compound  space group  case  functional  remark  result
Pr2Dy2Fe5Mo5C6  P4/mbm  -  ML-r2SCAN  -  plasma frequency 1.73 eV
a-Te₀.₅₄Si₀.₄₆Ox  -  -  ML-r2SCAN with HSE06's shift  a learned potential made the glass; this method failed a lab check  predicted Tauc gap 3.75 eV
La$_{3}$Hf$_{2}$TiWN$_{7}$(101)  P1  -  ML-PBEsol  -  surface energy 1.56 J/m2
Zr$_{4}$Sc$_{3}$Al$_{9}$Cl$_{12}$O$_{4}$  P4  -  ML-r2SCAN  -  phonon-limited resistivity at 300 K 69 μΩ cm
Sr$_{4}$Sc$_{8}$SnSb$_{2}$Te$_{9}$  P6$_{3}$mc  -  ML-r2SCAN+rVV10  -  plasma frequency 2.02 eV
LaRh(010) (Cmcm)/Ba$_{3}$V$_{2}$O$_{8}$(01-12) (R-3m)  -  -  ML-r2SCAN+rVV10 with HSE06 band edges  this method failed a lab check  electron barrier 0.55 eV
Li$_{3}$Mg$_{4}$Al$_{3}$Se$_{8}$S$_{2}$  Pn-3m  -  ML-r2SCAN  -  static permittivity 8.1
non-crystalline Fe$_{0.62}$Co$_{0.2}$P$_{0.18}$  -  -  ML-r2SCAN  a learned potential made the glass; the modulus is about 15% above a fully relaxed glass's  Young's modulus 152 GPa
RbMnAsCl6  P312  -  ML-r2SCAN+U+rVV10  -  hole mass 22.6 m_e
TiZn$_{4}$IrPdPt  P4/mmm  -  ML-r2SCAN  -  predicted band gap 0.00 eV
Y2NiInGe5  Amm2  -  ML-r2SCAN  -  phonon-limited resistivity at 300 K 42.4 μΩ cm
Sb2O3  Ama2  -  ML-r2SCAN  -  energy of formation -1.37 eV/atom
BaDyCuTe3  Cmcm  (011) surface, from the bulk band edges  ML-r2SCAN+rVV10  4f levels left out  ionization energy 5.07 eV
Ca$_{7}$Cr$_{3}$Ag$_{3}$Pd$_{4}$  P6$_{3}$/mmc  -  ML-r2SCAN  -  shear modulus 25.7 GPa
Th$_{2}$NiNb  P2$_{1}$/m  -  ML-r2SCAN  -  phonon-limited resistivity at 300 K 52 μΩ cm
In$_{0.07}$Si$_{0.25}$Te$_{0.68}$ glass  -  -  ML-r2SCAN+rVV10  a learned potential made the glass  Young's modulus 18.3 GPa
HgTiO3  P21  -  ML-HSE06  -  static permittivity 31.2
amorphous Ba49Zr27Hf24 oxide  -  -  ML-r2SCAN with HSE06's shift  a learned potential made the glass; this method failed a lab check  predicted Tauc gap 5.14 eV
YZr$_{2}$NiS$_{6}$  Immm  -  ML-r2SCAN  -  predicted band gap 0.00 eV
KNa$_{4}$Hf$_{2}$SbO$_{9}$  P6$_{3}$/mcm  K/Hf site exchange, charge: 0  ML-r2SCAN  -  energy to exchange two nearby atoms 3.54 eV
Pt(111) (Fm-3m)/ThSe$_{2}$(001) (Pnma)  -  -  ML-r2SCAN+rVV10 with HSE06 band edges  this method failed a lab check  electron barrier 0.50 eV
Si$_{0.83}$Ta$_{0.17}$O$_{2.08}$ glass  -  -  ML-HSE06  a learned potential made the glass  predicted gap with tail states 5.60 eV
Ca$_{4}$Co$_{2}$AlGa  R-3m  -  ML-r2SCAN  -  energy of formation -0.09 eV/atom
amorphous Hf$_{0.6}$La$_{0.4}$O$_{1.8}$/SiGe  -  -  ML-r2SCAN with hybrid band edges  a learned potential made the glass; this method failed a lab check  electron barrier 2.21 eV